# Approximate values from a learned model (not calculations)

[ML-r2SCAN meta-GGA] tetragonal CaRu2Si2(001) surface (space group I4/mmm): vacuum work function = 2.2 eV